{"compound": "LiAgAl2Te4", "space_group": "No. 82", "system": "(1 0 3) facet, from the bulk band edges", "method": "ML-DFT (r2SCAN)", "electron affinity (EA) [eV]": 3.39}
{"compound": "CsCeAgS3", "space_group": "No. 63", "system": "(1 1 0) facet, from the bulk band edges", "method": "ML-hybrid DFT (HSE06)", "electron affinity (EA) [eV]": 3.17}
{"compound": "ScAs3S6", "space_group": "No. 11", "system": "(1 0 2) facet, from the bulk band edges", "method": "ML-r2SCAN+rVV10", "electron affinity (EA) [eV]": 4.66}
{"compound": "Ag2InAlSe4", "space_group": "No. 82", "system": "(1 0 1) facet, from the bulk band edges", "method": "ML-hybrid DFT (HSE06)", "electron affinity (EA) [eV]": 4.59}
{"compound": "CdIn4Sb4S", "space_group": "No. 160", "system": "(10-11) facet, from the bulk band edges", "method": "ML-hybrid DFT (HSE06)", "electron affinity (EA) [eV]": 4.45}
{"compound": "Sr2CdWO6", "space_group": "No. 42", "system": "(1 1 0) facet, from the bulk band edges", "method": "ML-DFT (r2SCAN)", "electron affinity (EA) [eV]": 2.01}
{"compound": "Al4Mo2O9", "space_group": "No. 165", "system": "(0001) facet, from the bulk band edges", "method": "ML-hybrid DFT (HSE06)", "electron affinity (EA) [eV]": 1.14}
{"compound": "Ti3ZrO8", "space_group": "P-1", "system": "(11-2) surface, from the bulk band edges", "method": "ML-DFT (r2SCAN)", "electron affinity (EA) [eV]": 4.50}
{"compound": "TbOBr", "space_group": "No. 6", "system": "(1 1 -1) facet, from the bulk band edges", "method": "ML-hybrid DFT (HSE06)", "remark": "4f levels left out", "electron affinity (EA) [eV]": 1.93}
{"compound": "Ca5Sb4O15", "space_group": "No. 164", "system": "(0001) facet, from the bulk band edges", "method": "ML-DFT (r2SCAN)", "electron affinity (EA) [eV]": 3.60}
{"compound": "ZnIn2GeAs4", "space_group": "No. 121", "system": "(1 0 1) facet, from the bulk band edges", "method": "ML-r2SCAN+rVV10", "electron affinity (EA) [eV]": 4.67}
{"compound": "Sc3LiGeSe7", "space_group": "P63", "system": "(10-10) surface, from the bulk band edges", "method": "ML-hybrid DFT (HSE06)", "electron affinity (EA) [eV]": 4.25}
{"compound": "Sr5W2N7", "space_group": "No. 2", "system": "(0 1 0) facet, from the bulk band edges", "method": "ML-DFT (r2SCAN)", "electron affinity (EA) [eV]": 0.48}
{"compound": "NaAgAl2S4", "space_group": "No. 7", "system": "(0 1 0) facet, from the bulk band edges", "method": "ML-hybrid DFT (HSE06)", "electron affinity (EA) [eV]": 2.79}
{"compound": "KSnPS4", "space_group": "No. 14", "system": "(1 2 -1) facet, from the bulk band edges", "method": "ML-hybrid DFT (HSE06)", "electron affinity (EA) [eV]": 2.88}
{"compound": "Sc2MoO6", "space_group": "No. 121", "system": "(1 0 3) facet, from the bulk band edges", "method": "ML-DFT (r2SCAN)", "electron affinity (EA) [eV]": 4.26}
{"compound": "Ca4ZrZn2P2S12", "space_group": "C2", "system": "(11-1) surface, from the bulk band edges", "method": "ML-r2SCAN+rVV10", "electron affinity (EA) [eV]": 3.44}
{"compound": "Zn3CuO4", "space_group": "No. 127", "system": "(1 1 0) facet, from the bulk band edges", "method": "ML-hybrid DFT (HSE06)", "electron affinity (EA) [eV]": 4.07}
{"compound": "SiO2", "space_group": "P21/c", "system": "(100) surface, from the bulk band edges", "method": "ML-hybrid DFT (HSE06)", "electron affinity (EA) [eV]": 2.82}
{"compound": "Nb2Rh2GaSb", "space_group": "I-42d", "system": "(100) surface, from the bulk band edges", "method": "ML-DFT (r2SCAN)", "electron affinity (EA) [eV]": 3.92}
{"compound": "Ba4Zn3GeF16", "space_group": "No. 1", "system": "(0 1 -1) facet, from the bulk band edges", "method": "ML-DFT (r2SCAN)", "electron affinity (EA) [eV]": 1.53}
{"compound": "Nd3Ge2S8F", "space_group": "P321", "system": "(10-10) surface, from the bulk band edges", "method": "ML-hybrid DFT (HSE06)", "remark": "4f levels left out", "electron affinity (EA) [eV]": 3.57}
{"compound": "CdNi4WO6", "space_group": "No. 166", "system": "(01-12) facet, from the bulk band edges", "method": "ML-r2SCAN+U", "electron affinity (EA) [eV]": 3.71}
{"compound": "BeP2", "space_group": "C2/c", "system": "(110) surface, from the bulk band edges", "method": "ML-DFT (r2SCAN)", "electron affinity (EA) [eV]": 4.29}